We used a machine-learned model to estimate what the named method would give for every value below; these are not calculations or measurements. Some random noise has been added.

Estimated binding energy (neutral pair from neutral constituents, isolated defects minus complex) for the (Cu_Mo–Si_S) defect complex in molybdenite (molybdenum disulphide) (No. 194) (ML-estimated HSE06): about 1.8 eV.
The ML-estimated HSE06 cluster binding energy (isolated neutral vacancy and dopants minus the neutral cluster) for a cluster of three Sb and one Se substituted next to a vacancy in diamond-cubic Ge (Fd-3m) is 6.9 eV.
What does ML-estimated r2SCAN+rVV10 give for the interfacial work of separation (both surfaces relaxed, impurity retained by the one that binds it more strongly) of MgO(001) (rock salt structure) covered first with 11.9 atoms of Cl per square nanometre and then with Y(0001) (remark: this method failed a lab check: a work of adhesion's change between two substrates)? 0.49 J m-2.
Entry for a pair made of the aluminum interstitial and a substitutional hafnium dopant in diamond-cubic germanium (Fd-3m): ML-estimated HSE06 binding energy (positive if they attract) (between neutral defects) = 2.9 eV.
Density functional theory with ML-estimated r2SCAN puts the interfacial dopant segregation energy for the vanadium interstitial at the interface of Si(001) with an overlayer of NbCo2Ga (remark: an idealized interface) at -1.9 eV.
For the Co(0001)/Al-terminated V2AlC(0001) (211 MAX structure) interface after the addition of N impurities at 4.0e14 cm⁻² (remark: this method has passed no lab check, and failed one on pairs that react), the ML-estimated r2SCAN+rVV10 relaxed adhesion energy (work per area to split the interface, minimized over which surface keeps the impurity) is 3.5 J m-2.
For the Cu_i defect sitting between the V3Ge film and the SiGe(001) surface (remark: an idealized interface), we find the ML-estimated r2SCAN segregation energy (minimum dopant energy over interface sites minus its energy within the semiconductor) to be -2.2 eV.
